# A fitted model's guesses for real and hypothetical materials

[ML-r²SCAN] ScFeC2 (space group P4/nmm) (remark: without LO-TO splitting): highest Γ-point phonon frequency = 1253 1/cm
[ML-r²SCAN] MoNiPd (space group Pmmn) (remark: without LO-TO splitting): highest Γ-point phonon frequency = 250 1/cm
[ML-r2SCAN+rVV10] RbTlSe3 (space group Cmc21) (remark: without LO-TO splitting): highest Γ-point phonon frequency = 241 1/cm
[ML-r²SCAN] YGa (space group I41/amd) (remark: without LO-TO splitting): highest Γ-point phonon frequency = 211 1/cm